# Values estimated by a neural network for possibly hypothetical materials

## Hg0.5Zn0.0625Cd0.4375Se0.4375Te0.5625/MgSe0.125Te0.875 on CdTe(001)
ML-HSE06 + spin-orbit coupling results
remark: this method failed a lab check
conduction band offset of MgSe0.125Te0.875 with respect to Hg0.5Zn0.0625Cd0.4375Se0.4375Te0.5625: 1.7 eV

## Hg0.375Cd0.625Se0.75Te0.25/Hg0.375Cd0.625S0.25Te0.75 on CdTe(110)
ML-HSE06 + spin-orbit coupling results
remark: this method failed a lab check
conduction band offset of Hg0.375Cd0.625S0.25Te0.75 with respect to Hg0.375Cd0.625Se0.75Te0.25: 0.3 eV

## InSb/In0.75Ga0.25As0.0625P0.9375 heterojunction, (001) orientation, at the in-plane lattice constant of InP
ML-HSE06 + spin-orbit coupling results
remark: this method failed a lab check
conduction band offset of In0.75Ga0.25As0.0625P0.9375 with respect to InSb: 0.0 eV

## In0.3125Ga0.6875As0.0625P0.9375/AlAs0.25Sb0.75 on In0.75Al0.25As(110)
ML-HSE06 + spin-orbit coupling results
remark: this method failed a lab check
conduction band offset of AlAs0.25Sb0.75 with respect to In0.3125Ga0.6875As0.0625P0.9375: 0.8 eV

## HgxZn1−xSe (x = 0.25)/ZnSe heterojunction, (001) orientation, at the in-plane lattice constant of In0.375Al0.625As
ML-HSE06 + spin-orbit coupling results
remark: this method failed a lab check
conduction band offset of ZnSe with respect to Hg0.25Zn0.75Se: 0.6 eV

## InAs/Hg0.375Cd0.625S on Cd0.4375Mg0.5625S(001)
ML-HSE06 + spin-orbit coupling results
remark: this method failed a lab check
conduction band offset of Hg0.375Cd0.625S with respect to InAs: -0.2 eV

## Zn0.9375Cd0.0625S0.125Te0.875/InxGa1−xP (x = 0.625) heterojunction, (110) orientation, at the in-plane lattice constant of Ge
ML-HSE06 + spin-orbit coupling results
remark: this method failed a lab check
conduction band offset of In0.625Ga0.375P with respect to Zn0.9375Cd0.0625S0.125Te0.875: -0.3 eV

## AlP/In0.25Al0.75As0.5P0.5 heterojunction, (110) orientation, at the in-plane lattice constant of GaAs
ML-HSE06 + spin-orbit coupling results
remark: this method failed a lab check
conduction band offset of In0.25Al0.75As0.5P0.5 with respect to AlP: 0.3 eV